At the ML-r²SCAN+rVV10, averaged at 300 K level, ordered Zr0.5Ti0.5Se3 (Pm) shows a mean hole effective mass mh* of 0.61 m_e. According to ML-r2SCAN meta-GGA, CdCuO8P2Sr (P-1) has a hole effective mass of 11.2 m_e. According to ML-r²SCAN+U, MgCoO2 (Ia-3) has a hole effective mass of 4.5 m_e. According to ML-r²SCAN+U+rVV10, Br6K2RbU (C2/m) has a hole effective mass of 32 m_e. At the ML-r2SCAN meta-GGA level, CoH8Li5 (Cmmm) shows a hole effective mass of 7.4 m_e. According to ML-r²SCAN+rVV10, InSe3YZn (Cmcm) has a hole effective mass of 0.62 m_e. According to ML-r²SCAN+rVV10, AsRb2ScSe4 (P2/m) has a hole effective mass of 0.86 m_e. According to ML-r2SCAN meta-GGA, O8SbSr4Tl (Cmmm) has a hole effective mass of 2.02 m_e. According to ML-r2SCAN meta-GGA, Mg2In3CrS8 (R-3m) has a hole effective mass of 2.05 m_e. At the ML-r²SCAN+rVV10 level, Cs2K4S5Se2Ti2 (Pm) shows a hole effective mass of 2.81 m_e. According to ML-HSE06 with spin-orbit coupling where it matters, averaged at 300 K, over all directions, Mn3Se6Si2 (P-31c) (carriers: holes) has an avg. mh* at the HSE06 level of 0.81 m_e. According to ML-r²SCAN+rVV10, C13H20N2O5 (C2/c) has a hole effective mass of 10.6 m_e. According to ML-r²SCAN+U, Nb3O16Si4V (Pbcn) has a hole effective mass of 8.8 m_e. According to ML-r²SCAN+rVV10, ordered Mg0.5Hg0.5Br2 (R-3m) has a hole effective mass of 2.03 m_e. According to ML-r2SCAN meta-GGA, Rb3Sc3HfS8 (P41212) has a hole effective mass of 0.95 m_e. According to ML-r2SCAN meta-GGA, cesium tetrafluoroarsenite (P21) has a hole effective mass of 14.3 m_e.